Estimates, from a fitted model

For each compound: ML-estimated polycrystalline Young's modulus [GPa]; ML-estimated bulk modulus K [GPa]; ML-estimated formation enthalpy [eV/atom]
HfTaMnNbVC₅, 402, 270, -0.59
CoCuPt, 187, 190, -0.09
Ba₀.₂La₀.₈, 30.6, 20, 0.00
Dy₃Nb₀.₂₂Ta₀.₇₈O₇, 205, 150, -3.69
La₂Sn₂Se₇, 61, 52, -1.29
Nd₃BS₃O₃, 109, 100, -2.88
EuGePSe₂O₁₀, 93, 58, -1.98
Fe₀.₉₃Pd₀.₀₇, 191, 160, 0.00
Nb0.63Mn2.37, 212, 150, -0.12
HfPrTaTiZrN₅, 350, 220, -1.73
Pr₀.₃Nd₂.₇InC, 103, 68, -0.52
BC₂P, 552, 260, -0.31
CaMnW, 100, 80, 0.13
CeZnFe₂, 93, 90, -0.17
Yb₂SO₁.₆Te₀.₄, 107, 100, -2.91
HfScTaMnPtC5, 281, 230, -0.52
La0.84Gd2.16NbO7, 178, 130, -3.60
Ag₂Te₀.₉Se₀.₁, 35.5, 59, -0.11
BaRuSiO6, 100, 90, -2.26
CuBr₂O₂ (Ccce), 33.7, 25, -0.28
Sm₀.₆₆₇Er₀.₆₆₇Lu₀.₆₆₇Si₂Se₆.₃O₀.₇, 57, 49, -1.44
DyCr₄O₁₂ (Im3̄), 57, 40, -2.12
GaCo₃N, 239, 220, -0.25
TiCoAs, 242, 170, -0.81